Formula; Space group; Case; Method; Remark; Result
amorphous Ge30.3Ti3O66.7; -; -; ML-DFT (r2SCAN); a learned potential made the glass; DC dielectric constant 6.1
BeCo4Sb2; P4/mmm, No. 123; -; ML-r²SCAN, from the Fermi surface; -; mean intraband plasma frequency 3.2 eV
Sb; R-3m; dilute W solute; ML-r²SCAN+rVV10; -; ΔH_sol (elemental solute reference) 3.2 eV
ZrY/amorphous hafnium oxide; -; -; ML-DFT (r2SCAN); "a learned potential made the glass; this method failed a lab check"; effective work function (EWF) 3.3 eV
TcPb/amorphous zirconia, with 7 interfacial O atoms per nm²; -; -; ML-DFT (r2SCAN); "a learned potential made the glass; this method failed a lab check"; effective work function (EWF) 4.7 eV
K2NbI4Cl2; C2/m, No. 12; -; ML-hybrid DFT (HSE06); -; predicted electronic band gap 1.6 eV
Sr2PtH6; I4/mmm; -; ML-DFT (r2SCAN); -; bulk modulus 50 GPa
amorphous Ti20.8La15.1O64.2; -; -; ML-r²SCAN+rVV10; a learned potential made the glass; formation energy E_f -3.6 eV/atom
Mg4Pd3Au; P4/mmm, No. 123; neutral Mg vacancy, Mg-rich chemical potentials; ML-DFT (r2SCAN); -; formation energy 1.8 eV
P-3m1 ZrSe2(0001) on I-42d CuInSe2(110); -; -; ML-r²SCAN+rVV10 with HSE06 band edges; -; valence band offset ΔEv (positive if lower in CuInSe2) -0.2 eV
ML h-BN/titanium(0001); -; -; ML-r²SCAN+rVV10; -; unrelaxed separation energy per unit area 1.8 J/m²
Na3ZrIn4Bi6; P-3m1; -; ML-DFT (PBEsol); -; electrical resistivity at 300 K 85 uOhm cm